Surrogate-model predictions

## monoclinic hafnium(IV) oxide, As-F pair (As(O)–F(O))
ML-estimated DFT-HSE06 results
remark: shallow levels aren't counted
E(2+/0) - E_VBM: 2.2 eV